rhombohedral iron(III) hypophosphite (R-3, no. 148)
functional: ML-r2SCAN+rVV10
mean lattice thermal conductivity with one isotope of each element at 300 K by the Boltzmann equation in r2SCAN: 2.77 W/(m K)

In55Ta38Pt7 glass (at.%)
functional: ML-DFT (r2SCAN)
remark: a learned potential made the glass; the modulus is about 15% above a fully relaxed glass's
Young's modulus: 80 GPa

orthorhombic TiInGa (Pnma, no. 62), (2 1 0) slab
functional: ML-DFT (r2SCAN)
adsorption energy of S by r2SCAN: -2.14 eV

cubic BaO(100) on an α-CaF2(110) substrate
functional: ML-r2SCAN+rVV10 with HSE06 band edges
valence offset (film less substrate): 4.22 eV

Y6Fe7Si10AgC (Cm)
functional: ML-r2SCAN, quasi-harmonic to first order
mean linear thermal expansion at 300 K by r2SCAN: 9.5 10⁻⁶/K

amorphous Si65N35 oxynitride with 32% N
functional: an ML model of a learned potential
density: 3.08 g/cm³

tetragonal Cu6AuSi (I4, no. 79)
functional: ML-DFT (r2SCAN)
estimated band gap: 0.00 eV

hexagonal Be(0001) deposited on SiO2(101) (P41212)
functional: ML-r2SCAN+rVV10 with HSE06 band edges
remark: this method failed a lab check
electron barrier: 2.75 eV

Sr(111) on LaScO3(001) (orthorhombic perovskite structure)
functional: ML-r2SCAN+rVV10
remark: this method failed a lab check
work of separation: 0.95 J/m²

RaTaF7 (P21/m), interstitial F
functional: ML-hybrid DFT (HSE06)
remark: further charges may be stable
transition level above valence band (0/-1): 2.25 eV

tetragonal Y2ScAlS6 (P4122, no. 91)
functional: ML-DFT (r2SCAN)
shear modulus: 34.8 GPa

Li impurity in Pt at T = 800 K
functional: ML-DFT (r2SCAN)
free energy of segregation to grain boundaries: 0.03 eV

FeOCl homobilayer
functional: ML-r2SCAN+rVV10
remark: this method failed a lab check
work of separation: 0.222 J/m²

monoclinic RbC4S5 (P21/c, no. 14)
functional: ML-DFT (r2SCAN)
electron effective mass: 3.3 electron masses

Ge23Te39S38 glass (at.%)
functional: ML-r2SCAN+rVV10
remark: a learned potential made the glass
formation energy: -0.11 eV/atom

La2O3–Ta2O5 glass (67 mol% La2O3, 33 mol% Ta2O5)
functional: ML-r2SCAN+rVV10
remark: a learned potential made the glass
Young's modulus: 84 GPa

amorphous Ge35Si7Sb7Se38Te13
functional: ML-r2SCAN+D3
remark: a learned potential made the glass
estimated gap without tail states: 1.34 eV

rutile-type RuO2(100) grown on o-Zr3N4(101)
functional: ML-r2SCAN+rVV10
remark: this method failed a lab check
work of separation: 2.16 J/m²

ZrHf10Ge4OsO32 (Cm)
functional: ML-hybrid DFT (HSE06)
formation energy: -2.94 eV per atom

orthorhombic KTi3NbO9 (Pbca, no. 61)
functional: ML-HSE06, on the structure from r2SCAN
electronic permittivity in HSE06: 4.26

CoSi/CdSe(0001) interface
functional: ML-r2SCAN with HSE06 band edges
remark: this method failed a lab check
electron barrier: -0.15 eV

trigonal BaSb3O7 (P-3m1, no. 164)
functional: ML-r2SCAN, from the Fermi surface
mean plasma frequency: 1.73 eV

R-3 MgTiO3(0001) on Pnnm RuSb2(101)
functional: ML-r2SCAN+rVV10
remark: this method failed a lab check
work of separation: 0.79 J/m²

hexagonal KHf2NbTe6 (P63/mmc, no. 194)
functional: ML-DFT (r2SCAN)
phonon-limited resistivity at 300 K: 136 μΩ cm

a-SiO2/(Cs,Sm)O_x/a-HfO2 (Cs:Sm = 75:25 in the interlayer)
functional: ML-DFT (r2SCAN)
remark: a learned potential made the glass; this method failed a lab check; the HfO2 is largely crystalline
threshold shift: -1.802 V

amorphous Zn35Al33In20Ga12 oxide
functional: ML-r2SCAN+rVV10
remark: a learned potential made the glass
density: 4.98 g/cm³

tetragonal InGaSb2(112) [zincblende (110)] on a rhombohedral B(11-20) substrate
functional: ML-r2SCAN+rVV10 with HSE06 band edges
valence offset (film less substrate): -0.17 eV

interface between Re(0001) and litharge-structured SnO(001)
functional: ML-r2SCAN+rVV10 with HSE06 band edges
electron barrier: -0.17 eV

LuSi on CdZnTe2(110)
functional: ML-DFT (r2SCAN)
interface energy: 0.13 J/m²

amorphous Zn61Sn39 oxide
functional: ML-r2SCAN+rVV10
remark: a learned potential made the glass
Young's modulus: 112 GPa

orthorhombic CaMnHfCr2 (Cmmm, no. 65)
functional: ML-DFT (r2SCAN)
bulk modulus: 52 GPa

monoclinic DyGaTe3 (P2/m, no. 10)
functional: ML-rev-vdW-DF2
remark: 4f levels left out
estimated band gap: 0.24 eV